Machine-learning estimates, not calculations

When Ni (111)/TiAl-terminated Ti₃AlN (111) is calculated with surrogate r2SCAN+rVV10 (remark: this method has passed no lab check, and failed one on pairs that react), the ideal work of separation (W_sep) is 4.9 J/m².
When Pt(111) on S-ended Ti2SC(0001) (211 MAX structure) is calculated with surrogate r2SCAN+rVV10 (remark: this method has passed no lab check, and failed one on pairs that react), the ideal work of separation (W_sep) is 1.9 J/m².
When Fm-3m BaS(100) on P42/mcm AgTaF6(001) is calculated with surrogate r2SCAN+rVV10, the separation work is 0.9 J/m².
We ran surrogate r2SCAN+rVV10 on P42/n Hf3Ge(110) on Pnma Ru2Si(001) and found that its separation work is 5.2 J/m².
We ran surrogate r2SCAN+rVV10 on the Y₂BiO₂ (103)/Sn₂S₃ (001) interface (remark: this method failed a lab check: work of separation) and found that its separation work is 0.9 J/m².
When the cubic CuI (100)/CoAl₂O₄ (100) interface is calculated with surrogate r2SCAN+rVV10, the separation work is 1 J/m².
When the CrB₄ (101)/LaPt₂ (110) interface is calculated with surrogate r2SCAN+rVV10, the separation work is 3 J/m².
We ran surrogate r2SCAN+rVV10 on the Zr₃O (101̄1)/Ba₂OTe (001) interface (remark: this method failed a lab check: work of separation) and found that its separation work is 1 J/m².
When the MnPt (101)/Na₄OI₂ (001) interface is calculated with surrogate r2SCAN+rVV10 (remark: this method failed a lab check: work of separation), the separation work is 0.5 J/m².
When the LaPd₃ (100)/ScF₃ (110) interface is calculated with surrogate r2SCAN+rVV10 (remark: this method failed a lab check: work of separation), the separation work is 0.8 J/m².
When the Pd₃Sn (111)/NaNO₃ (0001) interface is calculated with surrogate r2SCAN+rVV10 (remark: this method failed a lab check: work of separation), the separation work is 0.4 J/m².
When the Pt₂Si₃ (0001)/Ni₃Sn₄ (001) interface is calculated with surrogate r2SCAN+rVV10, the separation work is 2 J/m².
We ran surrogate r2SCAN+rVV10 on the NiMnSb (111)/RuGa₂ (010) interface (remark: this method failed a lab check: work of separation) and found that its separation work is 3.1 J/m².
When the PdHg (110)/Ba₃As₂O₈ (0001) interface is calculated with surrogate r2SCAN+rVV10 (remark: this method failed a lab check: work of separation), the separation work is 0.4 J/m².
When Fm-3m Ni(100) on Pnma MoGe2(001) is calculated with surrogate r2SCAN+rVV10, the separation work is 3.9 J/m².
When the HoS (100)/Hf₂Te (001) interface is calculated with surrogate r2SCAN+rVV10, the separation work is 1.1 J/m².
We ran surrogate r2SCAN+rVV10 on Pm-3n Mo3Ga(111) on P63mc InN(0001)A (remark: this method failed a lab check: work of separation) and found that its separation work is 4.1 J/m².
When the hexagonal Co (101̄1)/TiAl (110) interface is calculated with surrogate r2SCAN+rVV10, the separation work is 4.2 J/m².
When the Rh (111)/V₅Si₃ (110) interface is calculated with surrogate r2SCAN+rVV10, the separation work is 6 J/m².
We ran surrogate r2SCAN+rVV10 on P63mc CdS(0001)B on P63/mmc BN(0001) and found that its separation work is 0.3 J/m².
We ran surrogate r2SCAN+rVV10 on Pnma Ni2Si(001) on P4132 Ta3Al2C(110) and found that its separation work is 4.5 J/m².
We ran surrogate r2SCAN+rVV10 on P63/mmc Zr2InN(10-10) on P63/mmc La(0001) and found that its separation work is 1.8 J/m².
When Al (111)/LaGaO₃ (100) is calculated with surrogate r2SCAN+rVV10 (remark: this method failed a lab check: a work of adhesion's change between two substrates), the ideal work of separation (W_sep) is 1.4 J/m².
When the ZrTe (112̄0)/Ca₄Bi₂O (001) interface is calculated with surrogate r2SCAN+rVV10 (remark: this method failed a lab check: work of separation), the separation work is 0.6 J/m².